a Tm/c-BN(110) Schottky junction was studied in ML-r²SCAN, where its γ_int equals 0.75 J m⁻².